Formula, Symmetry, Method, Formation enthalpy [eV/atom]
Ba2Sr3Mg10Ag50, Pmmn, ML-DFT-r2SCAN, -0.15
In3Na, P63/mmc, ML-r²SCAN+rVV10, -0.12
Nb6Ni6Zn, "R-3m, No. 166", ML-DFT-r2SCAN, -0.20
Rb3Lu9Cd4Pd12, "Cm, No. 8", ML-r²SCAN+rVV10, -0.69